ML estimates for materials that may not exist (not first-principles results)

an ML model of a learned potential run on Al₀.₄As₀.₁₈Sb₀.₄₂ glass finished: density = 4.82 g/cm3